ML estimates for real and hypothetical materials (not simulated directly):

ML-HSE06 + SOC gives the InGaAs (56.25% In)/In0.8125Al0.1875As0.125P0.875 interface on a (001) InAs0.75P0.25 substrate (remark: this method failed a lab check) a valence band step from In0.8125Al0.1875As0.125P0.875 to In0.5625Ga0.4375As of 0.37 eV.